Estimated by a model fitted to DFT

Q: What does ML-r2SCAN+rVV10 give for a P-6m2 MoP(0001)/P3121 AlPO4(0001) stack (remark: this method failed a lab check: work of separation)?
A: The ideal work of separation (W_sep) is 2.19 J m-2.

Task: estimate the ML-r2SCAN+rVV10 result for P3121 Se(10-10) on P-3m1 SrMg2As2(0001).
Answer: ideal work of separation (W_sep) 0.56 J m-2